Output of a DFT surrogate.

ML-r2SCAN predicts that the (31-1) facet of MgV2O6 (C2/m, monoclinic) has a VBM depth below vacuum of 8.08 eV.
ML-r²SCAN with HSE06 band edges gives HfW2 on an InP (110) substrate (remark: this method failed a lab check) a barrier height ΦBn of 0.29 eV.